Lu2PoS2 (space group Immm, #71) / ML-r2SCAN+rVV10 shifted to the HSE06 gap / optical constant n at 589 nm 3.02
Zr3Co (space group C2/m, #12) / ML-r2SCAN meta-GGA / mean-field transition temperature T_MF 205 K